Surrogate-model predictions

4H-silicon carbide, C on the Si site complexed with Si-site Cl by ML-predicted HSE06 → binding energy Eb for neutral pair from neutral constituents (energy cost of separating the pair) 0.83 eV
wurtzite ZnO (space group P63mc), Fe on Zn's site next to Ni on Zn's site by estimated HSE06 → binding energy Eb for Fermi energy at mid-gap (energy cost of separating the pair) 0.03 eV